Y(SH)3 in P6_3/m | ML-DFT-r2SCAN | density: 2.6 g/cm³
Mg8Si in I4/mmm | ML-DFT-r2SCAN | density: 2.0 g/cm³